formula & space group & method & remark & result \\
\hline
MgCoCr4S8 & R3m & ML-DFT-r2SCAN & without LO-TO splitting & top optical phonon 390 cm⁻¹ \\
rhombohedral Cs$_2$O$_2$H$_2$SeCl$_4$ & #148 & ML-DFT-r2SCAN & - & static permittivity 8.3 \\